crystal	symmetry	case	theory	remark	result
copper bismuth selenide (CuBi2Se4)	#227	(110) facet	ML-r2SCAN+rVV10	-	γ_surf 0.40 J/m^2
crystalline Ru3Pd on amorphous ZrO2	-	-	ML-r2SCAN	a learned potential made the glass; this method failed a lab check	effective metal work function 4.64 eV
ruthenium (Ru)	#194	Cu as a dilute alloying solute	ML-r2SCAN	-	E_sol relative to the pure solute element 0.90 eV
beryllium tin phosphide (BeSnP2)	#115	(100) facet, from the bulk band edges	ML-r2SCAN	-	valence band maximum below the vacuum level 5.34 eV
a-ZrO2–Au3Os interface	-	-	ML-r2SCAN	a learned potential made the glass	unrelaxed W_ad 0.66 J/m^2
Zn-Cu-Ag-Pd compound Zn2Cu9Ag2Pd	#150	-	ML-r2SCAN	-	ω_p 6.83 eV
CaSi7GeC8	#14	-	ML-r2SCAN	-	static dielectric constant ε_0 14.5
Os(0001)–monolayer phosphorene interface	-	-	ML-r2SCAN+rVV10 with HSE06 band edges	this method failed a lab check	electron Schottky barrier 0.45 eV
InGaSb2(100) (P-4m2) [zincblende (110)]/Ga2O3(100) (C2/m) interface	-	-	ML-r2SCAN+rVV10	this method failed a lab check	work of separation per unit area 0.29 J/m^2
amorphous Ta72Cu21Hf7 oxide	-	-	ML-r2SCAN+rVV10	a learned potential made the glass	formation energy -2.86 eV/atom
amorphous Al42Se37Y21 oxide	-	-	ML-r2SCAN	a learned potential made the glass	formation energy -2.64 eV/atom
GaAs0.125Sb0.875/In0.8125Ga0.1875As0.625P0.375 on InP(001)	-	-	ML-HSE06+SOC	this method failed a lab check	valence band offset E_v(GaAs0.125Sb0.875) − E_v(In0.8125Ga0.1875As0.625P0.375) 0.85 eV
tantalum phosphide (Ta3P2)	#127	(221) facet	ML-PBEsol	-	E_vac − E_F 4.25 eV
PtAl2/InGaAs2(001) interface	-	-	ML-r2SCAN	-	interfacial energy 0.90 J/m^2
titanium cobalt silicide (Ti3Co4Si)	#166	-	ML-r2SCAN	-	estimated band gap E_g 0.00 eV
Y3Al17CdSi8Se14S	#2	for T = 300 K	ML-r2SCAN	-	lattice thermal conductivity without isotope scattering 3.9 W m-1 K-1
Nb3Rh/InAs(100) interface	-	-	ML-r2SCAN with HSE06 band edges	this method failed a lab check	electron Schottky barrier -0.36 eV
yttrium rhodium sulfide (Y7Rh2S2)	#44	-	ML-r2SCAN	-	incompressibility 72 GPa
TiTe/O-terminated diamond(111) interface	-	-	ML-r2SCAN with HSE06 band edges	this method failed a lab check	electron Schottky barrier 2.95 eV
ScNiGa2/Si(111) interface	-	-	ML-r2SCAN	-	interfacial energy 0.53 J/m^2
amorphous strontium silicon yttrium oxynitride (Sr0.44Si0.39Y0.17O1.073N0.268)	-	-	ML-HSE06	a learned potential made the glass	estimated E_gap (incl. tail states) 3.90 eV
pyrochlore holmium pyrogermanate	-	-	ML-r2SCAN	-	incompressibility 225 GPa
a-As0.36S0.34Se0.22Ge0.08	-	-	an ML model of a learned potential	-	mass per unit volume 3.48 g/cm3
Sr2AsN3	#36	-	ML-r2SCAN	-	incompressibility 92 GPa